Task: estimate the ML-r2SCAN+rVV10 shifted to the HSE06 gap result for KNa₂VS₄ (space group C2).
Answer: refractive index extrapolated to infinite wavelength 2.2

Task: estimate the ML-r2SCAN result for LaCo₆Sn₄ (space group P-6m2).
Answer: relative change in magnetic moment per unit volumetric strain, (dM/M)/(dV/V) 1.2

Task: estimate the ML-HSE06 result for C₇H₆K₃N₃O₄PbNb₃ (space group P2₁/m).
Answer: predicted minimum direct band gap with spin-orbit coupling 1.4 eV

Task: estimate the ML-r2SCAN result for Cu₃MoO₆ (space group Pa-3).
Answer: cohesive energy with SOC 4.7 eV atom⁻¹

Task: estimate the ML-r2SCAN+rVV10 and r2SCAN result for Th₃Mn₂Se₂S₃O₂₀ (space group P-1).
Answer: strongest IR peak position 976 1/cm

Q: What does ML-r2SCAN+rVV10 shifted to the HSE06 gap give for ordered Hg₀.₂Cd₀.₈S (space group R3m)?
A: The refractive index perpendicular to the c axis at 589 nm is 2.6.

Q: What does ML-r2SCAN, against HSE06's band edges give for a Hᵢ center in Zn₂TiO₄ (space group Imma)?
A: The trap depth of the deepest defect level, relative to the nearest band edge is 0.34 eV.

Q: What does ML-r2SCAN + SOC give for Li₂Se (space group Fm-3m)?
A: The spin-splitting parameter α of the valence band is 0.000 eV Å.